| Formula | Space group | Method | abs. cross section per particle volume (small sphere in water, 700–1350 nm) [μm²/μm³] |
|---|---|---|---|
| Ba12Zn6In2AgPd3 | Pmm2, orthorhombic | ML-DFT-r2SCAN | 7.19 |
| CrAuO2 | Cmmm | ML-DFT-r2SCAN | 7.17 |
| K3Ti11InSe11S6 | P4mm, tetragonal | ML-DFT-r2SCAN | 9.0 |
| Pt4PdGa5 | P4/mmm, tetragonal | ML-DFT-r2SCAN | 5.15 |
| Mo5Ge3C | P6_3/mcm, hexagonal | ML-DFT-r2SCAN | 4.37 |
| Ru5Al4Ge | P4/mmm, tetragonal | ML-DFT-r2SCAN | 8.50 |
| VAsSe | R3m, rhombohedral | ML-r2SCAN+rVV10 | 4.16 |
| CaAl4Ga4Ag5 | Pm | ML-DFT-r2SCAN | 3.06 |
| Ca4ScZn5 | P4/mmm, tetragonal | ML-DFT-r2SCAN | 7.98 |
| PtCoRhIn | F-43m, cubic | ML-DFT-r2SCAN | 5.41 |
| Sc3Ni2Os4 | Cmcm | ML-DFT-r2SCAN | 3.35 |
| Zr3Rh2FeZn3 | P-62m, hexagonal | ML-DFT-r2SCAN | 5.06 |
| Ca3La6Mg8Zn8Ag2 | Imm2, orthorhombic | ML-DFT-r2SCAN | 4.47 |
| MgTiV | P4/nmm, tetragonal | ML-DFT-r2SCAN | 4.03 |
| Y5Rh2Ge | I4/mcm | ML-DFT-r2SCAN | 5.52 |
| La6Zr2NPt3 | C2/m, monoclinic | ML-DFT-r2SCAN | 5.59 |
| Ti4Fe3Cd2 | I4/mmm | ML-DFT-r2SCAN | 4.89 |
| IrCu5Zn6 | Cmmm, orthorhombic | ML-DFT-r2SCAN | 2.62 |
| Rh4AuIn5 | P4/mmm, tetragonal | ML-DFT-r2SCAN | 6.10 |
| YPdIrZn | R3m, rhombohedral | ML-DFT-r2SCAN | 5.02 |
| ScLaPdIn | R3m | ML-r2SCAN+rVV10 | 6.52 |
| SnSe2Te4 | Cmcm, orthorhombic | ML-r2SCAN+rVV10 | 2.97 |
| Zr2Mn2Si2C | C2/m, monoclinic | ML-DFT-r2SCAN | 4.90 |
| Y5Hf3MgNiTe2S3 | Cm | ML-DFT-r2SCAN | 7.17 |
| Cu3HgTe4 | P-43m | ML-DFT-r2SCAN | 10.5 |
| Ga5Ag | P4/mmm, tetragonal | ML-DFT-r2SCAN | 0.95 |
| LaGe4Pt8Rh3 | Amm2, orthorhombic | ML-DFT-r2SCAN | 4.12 |
| V2CuAg4Ru | I4/mmm | ML-DFT-r2SCAN | 3.72 |
| Hf3SnC2 MAX phase | - | ML-DFT-r2SCAN | 5.94 |
| Zn2Cu4Ga3Al | P-4m2 | ML-DFT-r2SCAN | 3.59 |
| SrPdIn4 | Pmma, orthorhombic | ML-DFT-r2SCAN | 3.25 |
| La2IrPdZn | P4/nmm, tetragonal | ML-DFT-r2SCAN | 5.25 |